Task: estimate the ML-DFT-HSE06 result for amorphous As59Sr37La4 oxide (remark: a learned potential made the glass).
Answer: estimated bandgap with tail states 4.64 eV

Q: What does ML-DFT-r2SCAN give for crystalline Ni3Rh on amorphous ZrO2 (remark: a learned potential made the glass; this method failed a lab check)?
A: The Φ_m,eff is 4.60 eV.

Q: What does ML-DFT-r2SCAN give for Y5GaS4 in I4/m?
A: The unscreened plasma frequency ω_p from the r²SCAN functional is 3.93 eV.

Task: estimate the ML-DFT-HSE06 result for Zn5In2Te8 in C2.
Answer: estimated E_gap 1.71 eV